Machine-learning estimates, not calculations

According to ML-estimated r²SCAN+rVV10, R-3m RbDyS2(10-14) on Pnma SnSe(100) has a W<sub>sep</sub> of 0.6 J/m2.
At the ML-estimated r²SCAN+rVV10 level, orthorhombic FeB(110) covered by NaCl-type ThGe(100) shows a W<sub>sep</sub> of 2.7 J/m2.
At the ML-estimated r²SCAN+rVV10 level, Pnnm CaCl2(110) on I-42d CuAlTe2(110) shows a W<sub>sep</sub> of 0.4 J/m2.
At the ML-estimated r²SCAN+rVV10 level, trigonal Nd<sub>2</sub>O<sub>2</sub>Se(01-11) covered by L21 Co<sub>2</sub>FeAl(100) (remark: this method failed a lab check: work of separation) shows a W<sub>sep</sub> of 1.8 J/m2.